# Machine-learning estimates for known or invented materials

orthorhombic calcium ruthenium telluride (Ca3RuTe3) (Pnma) by ML-r2SCAN+rVV10 → shear modulus 22.7 GPa
Pd(111) on ThO2(111) (fluorite structure) by ML-r2SCAN+rVV10 with HSE06 band edges → electron barrier 3.15 eV
cubic calcium titanium oxide (Ca2Ti3O8) (P4332), N-for-O substitution, optimal growth conditions for forming the defect by ML-r2SCAN with HSE06 band edges (remark: further charges may be stable) → formation energy with Fermi level in mid gap 2.11 eV
NaTa0.25Sb0.75O3/Sr0.5Ca0.5SnO3 on LSAT(001) by an ML model of a dielectric-dependent hybrid+SOC (remark: this method failed a lab check) → hole barrier from the first layer into the second -0.12 eV
rhombohedral molybdenum selenide (MoSe2) (R3m), K interstitial by an ML model of the study of a defect (r2SCAN+rVV10, against HSE06's band edges) (remark: further charges may be stable) → defect's formation energy in mid-gap, under the growth that favours it 4.09 eV
Na on a BP(110) substrate by ML-r2SCAN → interface energy 0.85 J/m²
monoclinic indium gallium phosphide (InGa2P3) (Cc), Sn-for-In substitution, optimal growth conditions for forming the defect by ML-r2SCAN with HSE06 band edges (remark: further charges may be stable) → formation energy with Fermi level in mid gap 0.18 eV
amorphous HfO2–La2O3–Nb2O5–BaO (54.7 mol% HfO2, 22 mol% La2O3, 11.3 mol% Nb2O5, 12 mol% BaO) by ML-r2SCAN+rVV10 (remark: a learned potential made the glass) → Young's modulus 92 GPa
monoclinic cesium silver scandium chloride (CsAgScCl5) (C2/c) by ML-r2SCAN+rVV10 → mean electron mass 1.98 m_e
hexagonal Ba1 Ge1 Na1 O6 Ta1 (P63mc), (10-10) facet by ML-r2SCAN → ionization energy 5.26 eV
Fe18Co35Al11 (Im-3m) by ML-r2SCAN → plasma frequency 4.84 eV
Mg3Ti2Sn18 (P-4m2) by ML-r2SCAN → mean linear thermal expansion at 300 K 13.8 ppm/K